Surrogate-model predictions

Cu(111)/ZrMo2O8(20-1) was studied in ML-r2SCAN+rVV10 (remark: this method failed a lab check: work of separation), where its work of separation equals 1 J/m².

Within ML-r2SCAN+rVV10, Zr(0001)/Be(0001) is found to have a work of separation of 3.62 J/m².

FeB(001)/LiF(100) was studied in ML-r2SCAN+rVV10 (remark: this method failed a lab check: work of separation), where its work of separation equals 0.62 J/m².

Within ML-r2SCAN+rVV10, Mo3Ga(100)/NbAs(001) is found to have a work of separation of 5.25 J/m².

Ir(111) on a NaCl(001) (rock salt structure) substrate was studied in ML-r2SCAN+rVV10 (remark: this method failed a lab check: a work of adhesion's change between two substrates), where its work of separation equals 0.49 J/m².

HfH2(101)/SrNb4O6(001) was studied in ML-r2SCAN+rVV10, where its work of separation equals 1.45 J/m².

Fm-3m ScAs(100) on P63/mcm Ti5Si3(10-10) was studied in ML-r2SCAN+rVV10, where its work of separation equals 2.55 J/m².

Within ML-r2SCAN+rVV10, InTe(100)/TcP3(100) (remark: this method failed a lab check: work of separation) is found to have a work of separation of 0.91 J/m².

Within ML-r2SCAN+rVV10, TbHg(100)/BaSrTi2O6(110) [perovskite (100)] (remark: this method failed a lab check: work of separation) is found to have a work of separation of 2.34 J/m².

BaCl2(100)/ZnTe(110) was studied in ML-r2SCAN+rVV10, where its work of separation equals 0.36 J/m².

Pm-3n V3Sb(111) on P213 RhSi(111) was studied in ML-r2SCAN+rVV10, where its work of separation equals 4.92 J/m².

MoSi2(110)/TaN(10-11) [P-6m2] was studied in ML-r2SCAN+rVV10, where its work of separation equals 4.29 J/m².